These calculated values have been blurred a little, so none is exact.

Note on the Ni host with H solute at T = 550 K: ΔG_seg at grain boundaries with approximate r2SCAN is -0.16 eV.
System: Hg in Ag at 650 K; functional: approximate r2SCAN; ΔG_seg at grain boundaries: -0.33 eV.
The short answer is that the approximate r2SCAN ΔG_seg at grain boundaries for the Au host with Tc solute at T = 500 K is 0.14 eV.
Modelling the Cu host with W solute at T = 400 K with approximate r2SCAN, one finds that the ΔG_seg at grain boundaries is about -0.5 eV.
Note on the Rh host with Nb solute at T = 650 K: ΔG_seg at grain boundaries with approximate r2SCAN is -0.1 eV.
Note that the approximate r2SCAN ΔG_seg at grain boundaries for the Ni host with Pt solute at T = 550 K is -0.41 eV.
If you need the ΔG_seg at grain boundaries for the Ir host with H solute at T = 550 K, approximate r2SCAN gives about -0.39 eV.
System: the Cu host with I solute at T = 800 K; functional: approximate r2SCAN; ΔG_seg at grain boundaries: about -1.36 eV.
Within approximate r2SCAN, the ΔG_seg at grain boundaries for the Ni host with Be solute at T = 500 K comes to -0.17 eV.
Modelling Si in Ni at 750 K with approximate r2SCAN, one finds that the ΔG_seg at grain boundaries is about -0.13 eV.
Q: What is the approximate r2SCAN ΔG_seg at grain boundaries for Be in Ta at 650 K? A: -2.6 eV.
Going by approximate r2SCAN, the ΔG_seg at grain boundaries for the Cu host with I solute at T = 800 K should be -1.4 eV.
Method: approximate r2SCAN; property: ΔG_seg at grain boundaries; structure: the Rh host with Cu solute at T = 400 K; value: about 0.0 eV.
Within approximate r2SCAN, the ΔG_seg at grain boundaries for Ru in Ag at 450 K comes to about 0.08 eV.
Within approximate r2SCAN, the ΔG_seg at grain boundaries for I in Ag at 850 K comes to about -0.68 eV.
